Rough figures, taken from calculations and perturbed at random

polar orthorhombic HfO2, C on O's site next to La on Hf's site by approximate HSE06 (remark: the host may rearrange around C_O–La_Hf(+5); C_O–La_Hf(+5) may not be converged; the host may rearrange around C_O(+6); C_O(+6) may not be converged) -> stabilization energy of the pair in C_O(+6) + La_Hf(-1) → C_O–La_Hf(+5) 1.76 eV
α-Al2O3, first-neighbour pair formed by Y on the Al sublattice and substitutional C on the Al site by approximate HSE06 -> binding energy (positive if they attract) (C_Al(0) + Y_Al(0) → C_Al–Y_Al(0)) 0.37 eV
monoclinic Ga2O3, Ca_Ga substitution paired with silicon in place of one gallium atom by approximate HSE06 -> binding energy (positive if they attract) (Fermi level at mid-gap) 0.55 eV